Machine-learning estimates, not calculations

At the ML-predicted r2SCAN+rVV10 level, R$\bar{3}$m RbLaO$_2$(10$\bar{1}$4) deposited on Immm RbO(011) shows a work of separation of 0.28 J/m².
According to ML-predicted r2SCAN+rVV10, RuAl(110)/B-terminated Ta$_2$B(001) (CuAl2 type) (remark: this method has passed no lab check, and failed one on pairs that react) has a work of separation of 4.66 J/m².
At the ML-predicted r2SCAN+rVV10 level, Cmcm YSi(010) deposited on Pm$\bar{3}$n Nb$_3$Pt(110) shows a work of separation of 3.23 J/m².
According to ML-predicted r2SCAN+rVV10, La(001)/TaN-terminated TaN(11$\bar{2}$1) (ε-TaN structure) (remark: this method has passed no lab check, and failed one on pairs that react) has a work of separation of 2.91 J/m².
According to ML-predicted r2SCAN+rVV10, Fm$\bar{3}$m Ca(110) deposited on Pm$\bar{3}$m TbMg(100) has a work of separation of 1.47 J/m².
At the ML-predicted r2SCAN+rVV10 level, Fd$\bar{3}$m PrPt$_2$(111) deposited on Cmcm BaPd(010) shows a work of separation of 1.77 J/m².
At the ML-predicted r2SCAN+rVV10 level, Fd-3m MgCu2(110) on Fm-3m Ag(110) shows a work of separation of 2.8 J/m².
At the ML-predicted r2SCAN+rVV10 level, Fm$\bar{3}$m PbS(100) deposited on I$\bar{4}$ Cu$_2$ZnGeTe$_4$(100) shows a work of separation of 0.25 J/m².
According to ML-predicted r2SCAN+rVV10, R$\bar{3}$m MgAl$_2$Se$_4$(0001) deposited on R$\bar{3}$ SbI$_3$(0001) has a work of separation of 0.2 J/m².
According to ML-predicted r2SCAN+rVV10, Fd-3m LuRh2(100) on I-4 ZnGa2S4(100) (remark: this method failed a lab check: work of separation) has a work of separation of 2.14 J/m².
According to ML-predicted r2SCAN+rVV10, Fm$\bar{3}$m Cu(100) deposited on Pmn2$_1$ Ag$_3$PSe$_4$(110) (remark: this method failed a lab check: work of separation) has a work of separation of 1.58 J/m².
At the ML-predicted r2SCAN+rVV10 level, P4$_2$/mnm V$_8$N(100) deposited on Im$\bar{3}$m Cr(110) shows a work of separation of 5.09 J/m².